Machine-learning estimates, not calculations

According to ML-r2SCAN+rVV10, a Cu3Au-type VIr$_3$(110)/cubic GaN(110) junction (remark: this method failed a lab check: work of separation) has an interface separation energy of 2.86 J m⁻².

According to ML-r2SCAN+rVV10, P63/mmc PtSb(10-10) on P-6m2 MoC(10-10) has an interface separation energy of 1.94 J m⁻².

At the ML-r2SCAN+rVV10 level, P-6m2 MoP(0001) on I4/mmm SrGa4(101) shows an interface separation energy of 3.6 J m⁻².

At the ML-r2SCAN+rVV10 level, an orthorhombic ZrSi(010)/chalcopyrite AgAlTe$_2$(110) junction (remark: this method failed a lab check: work of separation) shows an interface separation energy of 0.79 J m⁻².

At the ML-r2SCAN+rVV10 level, a cubic CoSi(110)/tetragonal PbF$_4$(001) junction (remark: this method failed a lab check: work of separation) shows an interface separation energy of 2.45 J m⁻².

According to ML-r2SCAN+rVV10, Pnnm CrB4(001) on P63/mmc Nb2AlC(0001) has an interface separation energy of 5.28 J m⁻².

At the ML-r2SCAN+rVV10 level, a cubic Co$_2$MnGa(100)/tetragonal CuAu(001) junction shows an interface separation energy of 4.35 J m⁻².

According to ML-r2SCAN+rVV10, the ZrO2-ended BaZrO$_3$(001)–Na(110) interface (remark: this method failed a lab check: a work of adhesion's change between two substrates) has a work of interfacial separation per unit area of 0.69 J m⁻².

At the ML-r2SCAN+rVV10 level, a pyrite-type PdSb$_2$(110)/D88 Ti$_5$Si$_3$(10$\bar{1}$0) junction shows an interface separation energy of 3.2 J m⁻².

According to ML-r2SCAN+rVV10, a hexagonal YGa$_2$(11$\bar{2}$0)/tetragonal MgF$_2$(110) junction (remark: this method failed a lab check: work of separation) has an interface separation energy of 0.58 J m⁻².

At the ML-r2SCAN+rVV10 level, a β-BaCu$_4$S$_3$(010)/hexagonal YSF(0001) junction shows an interface separation energy of 0.84 J m⁻².

At the ML-r2SCAN+rVV10 level, P-3m1 Ag2F(10-10) on P42/mnm IrO2(101) shows an interface separation energy of 1.43 J m⁻².

At the ML-r2SCAN+rVV10 level, a hexagonal Co(0001)/bct In(001) junction shows an interface separation energy of 2.17 J m⁻².

At the ML-r2SCAN+rVV10 level, a monoclinic Pd$_5$B$_2$(100)/mullite-type Bi$_2$Al$_4$O$_9$(010) junction (remark: this method failed a lab check: work of separation) shows an interface separation energy of 0.77 J m⁻².

At the ML-r2SCAN+rVV10 level, R-3m Ti5Al2C3(0001) on Fm-3m Au(110) shows an interface separation energy of 3.98 J m⁻².

At the ML-r2SCAN+rVV10 level, a rhombohedral Bi$_4$Se$_3$(0001)/tetragonal V$_8$N(100) junction shows an interface separation energy of 2.94 J m⁻².